Surrogate-model predictions

{"compound": "4H-SiC", "space_group": "P63mc", "system": "P on Si's site next to a vacancy of C", "method": "ML-hybrid DFT (HSE06)", "remark": "shallow levels aren't counted", "double donor level (+2/+1) below Ec [eV]": 2.17}